Values estimated by a neural network for real and hypothetical materials

Compound; Space group; Method; ħω_p [eV]
MgLa2Zn6; P6/mmm; ML-DFT-r2SCAN; 4.2
Co3Ga2; P4/mmm, #123; ML-DFT-r2SCAN; 5.2
Th2TaSi2Te2S2; F-43m, #216; ML-DFT-r2SCAN; 2.3
La2Pt3CuGa4; P-4m2, #115; ML-DFT-r2SCAN; 4.3
FePtAu2; P4mm, #99; ML-DFT-r2SCAN; 6.4
MgGa12Al6; R-3, #148; ML-DFT-r2SCAN; 6.4
Pd2AgB; R3m, #160; ML-DFT-r2SCAN; 6.0
Y2In; Pnma, #62; ML-DFT-r2SCAN; 1.9
Mg6GaGe2; Immm, #71; ML-DFT-r2SCAN; 3.5
Sc6PtAs2; P-62m; ML-DFT-r2SCAN; 2.2
YSc4Sb5; Pmmm, #47; ML-r2SCAN+rVV10; 2.4
La24Ni5Sn2Ge5; Pm, #6; ML-DFT-r2SCAN; 1.2
NiRh3Se8; C2/m; ML-r2SCAN+rVV10; 3.7
YMgZr3AlFe3; C2, #5; ML-DFT-r2SCAN; 1.7
CaSSc4; Cmmm, #65; ML-DFT-r2SCAN; 2.1
Zr2GeSi3; C2221, #20; ML-DFT-r2SCAN; 5.1